Formula  Symmetry  System  Functional  Remark  Result
K₂In₂Se₃SO₁₆  R3̄, #148  -  ML-DFT (r2SCAN)  -  total (electronic + ionic) dielectric constant 7.5
Ho3Bi5O12  Ia-3d  -  ML-DFT (r2SCAN)  -  shear modulus 39.7 GPa
Hf₅Si₃ deposited on Si (100), with Sb segregated at the interface  -  -  ML-DFT (r2SCAN)  -  interfacial energy 1.08 J/m²
HfSiS/1L ZrSe₂ contact  -  -  ML-r2SCAN+rVV10  -  unrelaxed work of separation W_sep 0.27 J/m²
Sc₂TiO₅  Pnma, #62  neutral vacant Sc site, Sc-rich  ML-DFT (r2SCAN)  -  E_f 13.22 eV
Ba₃AlAs₃  Cmce, #64  (001) surface  ML-r2SCAN+rVV10  -  VBM depth below vacuum 2.98 eV
Mg3Al4C4S  R-3m  -  ML-r2SCAN+D4  -  enthalpy of formation -0.42 eV/atom
amorphous La54Si28Ti18 oxide  -  -  an ML model of a learned potential  -  mass per unit volume 5.01 g cm⁻³
SbPS₃  P2₁/c, #14  (010) surface  ML-r2SCAN+rVV10  -  VBM depth below vacuum 6.19 eV
Mg₃Bi₂O₇  I4/mmm, #139  (110) surface  ML-DFT (r2SCAN)  -  work function 5.13 eV
SrSb₃PtO₈  P1̄, #2  -  ML-DFT (r2SCAN)  -  enthalpy of formation -1.58 eV/atom
Cs2Ca2Sn3As3P  P21/m  -  ML-r2SCAN+rVV10  -  electron effective mass m* 0.37 m_e
BaCaMnS₃  Cmcm, #63  -  ML-r2SCAN+rVV10 and HSE06  -  total (electronic + ionic) dielectric constant 11.1
Ag2Zn2TeO6  C2/m  -  ML-DFT (r2SCAN)  -  enthalpy of formation -1.07 eV/atom
Sr3Nb6Si4O26  P-62m  (10-10) surface  ML-DFT (r2SCAN)  -  γ_surf 1.12 J/m²
Ba6InGa2  Immm  -  ML-DFT (r2SCAN)  -  bulk resistivity at room temperature 212 μΩ cm
Hf₂Th₂SbO₅  Pm3̄m, #221  -  ML-DFT (r2SCAN)  -  K0 178 GPa
Fm-3m CaF2(110) on I4/mmm TiAl3(001)  -  -  ML-r2SCAN+rVV10  this method failed a lab check  W_sep 0.89 J/m²
BaLaCr₂O₆  Pmn2₁, #31  -  ML-r2SCAN+rVV10  -  shear modulus 96 GPa
Na (110)/YF₃ (111)  -  -  ML-r2SCAN+rVV10 with HSE06 band edges  -  electron Schottky barrier 2.37 eV
Cu₂CdSiSeS₃  Cm, #8  F dopant on a Se site, in the growth limit that most favours this defect  ML-r2SCAN with HSE06 band edges  further charges may be stable  energy of defect formation with the Fermi level at the gap centre 1.36 eV
Pt (111)/ε-TaN-type TaN (101̄1)  -  -  ML-r2SCAN+rVV10  this method failed a lab check  W_sep 3.95 J/m²
Ru (101̄1)/1L GaTe contact  -  -  ML-r2SCAN+rVV10 with HSE06 band edges  this method failed a lab check  electron Schottky barrier 0.79 eV
ScMn₆Ga₂Ge₄  P6/mmm, #191  -  ML-DFT (r2SCAN)  -  shear modulus 83 GPa